# Approximate values from a learned model for materials that may not exist (not simulated directly)

hexagonal TcTlAgCl6 (#173) by ML-r2SCAN+rVV10 shifted to the HSE06 gap → refractive index at a wavelength of 589 nm 2.3
monoclinic BiNaGeO4 (#15) by ML-r2SCAN shifted to the HSE06 gap → refractive index at a wavelength of 589 nm 2.0
Rb2ZrTe3 (Cmcm) by ML-r2SCAN+rVV10 shifted to the HSE06 gap → refractive index at a wavelength of 589 nm 2.7
orthorhombic NpBaLiPo3 (#63) by ML-r2SCAN+rVV10 shifted to the HSE06 gap → refractive index at a wavelength of 589 nm 3.3
Ag2PdPtS4 (Pbam) by ML-r2SCAN shifted to the HSE06 gap → refractive index at a wavelength of 589 nm 4.3
hexagonal Al2Rb3H9 (#194) by ML-r2SCAN shifted to the HSE06 gap → refractive index at a wavelength of 589 nm 1.7
Na2PbUTe4 (P2/m) by ML-r2SCAN shifted to the HSE06 gap + spin-orbit coupling → refractive index at a wavelength of 589 nm 3.3
tetragonal ordered Mg0.5Cd0.5Se (#122) by ML-r2SCAN+rVV10 shifted to the HSE06 gap → refractive index at a wavelength of 589 nm 2.4
tetragonal Mo7Ag9Sc14SeO46 (#99) by ML-r2SCAN+U shifted to the HSE06 gap → refractive index at a wavelength of 589 nm 2.3
Bi2Br2Cl7 (P4/n) by ML-r2SCAN+rVV10 shifted to the HSE06 gap → refractive index at a wavelength of 589 nm 2.3
Cu3Ni4O7 (P1) by ML-r2SCAN+U shifted to the HSE06 gap → refractive index at a wavelength of 589 nm 2.6
triclinic AuFe3NaKI12 (#2) by ML-r2SCAN+U+rVV10 shifted to the HSE06 gap → refractive index at a wavelength of 589 nm 2.7
monoclinic ordered Rb0.5K0.5C2N3 (#15) by ML-r2SCAN shifted to the HSE06 gap → refractive index at a wavelength of 589 nm 1.7
orthorhombic ZrNa2Se3 (#63) by ML-r2SCAN+rVV10 shifted to the HSE06 gap → refractive index at a wavelength of 589 nm 2.8
monoclinic C6H6BrCuPO4 (#14) by ML-r2SCAN+rVV10 shifted to the HSE06 gap → refractive index at a wavelength of 589 nm 1.8
Ba2YMn6Cr5I11F18 (Cmc21) by ML-r2SCAN+U shifted to the HSE06 gap → refractive index at a wavelength of 589 nm 1.9
triclinic AuBaF5 (#2) by ML-r2SCAN shifted to the HSE06 gap → refractive index at a wavelength of 589 nm 1.6
palmierite-type Sr3V2O8 by ML-r2SCAN shifted to the HSE06 gap → refractive index at a wavelength of 589 nm 2.0
rhombohedral CuOF (#166) by ML-r2SCAN+U shifted to the HSE06 gap → refractive index at a wavelength of 589 nm 3.6
triclinic YTb2K3Se6 (#2) by ML-r2SCAN+rVV10 shifted to the HSE06 gap → refractive index at a wavelength of 589 nm 2.4
monoclinic Se7Li15N3O5 (#4) by ML-r2SCAN+rVV10 shifted to the HSE06 gap → refractive index at a wavelength of 589 nm 2.1
cubic Ta10Mg2Ba4O31 (#197) by ML-r2SCAN shifted to the HSE06 gap → refractive index at a wavelength of 589 nm 2.1
trigonal Ba3Ge2TiO9 (#164) by ML-r2SCAN shifted to the HSE06 gap → refractive index at a wavelength of 589 nm 2.2
BaPr2CoS5 (I4/mcm) by ML-r2SCAN shifted to the HSE06 gap → refractive index at a wavelength of 589 nm 2.8